Within ML-r²SCAN, trigonal Al4Zn30Pd (P31m, #157) is found to have a G-modulus of 38.6 GPa. Within ML-r2SCAN+rVV10, orthorhombic InGaTe (Cmcm, #63) is found to have a G-modulus of 17.6 GPa. Within ML-r²SCAN, tetragonal Sc3Zn24Ni3Ir2Ru12 (P-4m2, #115) is found to have a G-modulus of 63 GPa. Within ML-r²SCAN, trigonal Ta6Mn3Mo8C5 (P3c1, #158) is found to have a G-modulus of 131 GPa.